Surrogate-model predictions

Formula, Theory, Remark, Ideal work of separation [J m⁻²]
orthorhombic ScGe₂(021) deposited on hexagonal V₂AlC(0001), estimated r²SCAN+rVV10, -, 3.95
orthorhombic BaH₂(001) deposited on tetragonal Ba₂ZnN₂(101), estimated r²SCAN+rVV10, -, 1.19
hexagonal AuSn(0001) deposited on trigonal Cs₂PtC₂(10-10), estimated r²SCAN+rVV10, this method failed a lab check: work of separation, 0.49
orthorhombic LaFeO₃(110) deposited on tetragonal Ga₂AsP(100) [zincblende (110)], estimated r²SCAN+rVV10, -, 0.94
cubic AlP(111)B deposited on cubic BN(110), estimated r²SCAN+rVV10, -, 0.32
hexagonal InN(10-10) deposited on tetragonal AuBr(001), estimated r²SCAN+rVV10, -, 0.36
tetragonal NbP(103) deposited on rhombohedral Bi₂Te₂S(0001), estimated r²SCAN+rVV10, this method failed a lab check: work of separation, 0.52
cubic Co(110) deposited on cubic MgS(100), estimated r²SCAN+rVV10, this method failed a lab check: work of separation, 1.6
monoclinic Co₂Al₉(011) deposited on cubic Au(100), estimated r²SCAN+rVV10, -, 3.12
F-43m BeS(100) on P-3m1 La2O2S(0001), estimated r²SCAN+rVV10, -, 1.75
orthorhombic AuSn₄(110) deposited on orthorhombic Pt₂Ge₃(100), estimated r²SCAN+rVV10, -, 2.16
hexagonal Ru(10-10) deposited on rhombohedral NaInS₂(10-14), estimated r²SCAN+rVV10, this method failed a lab check: work of separation, 1.91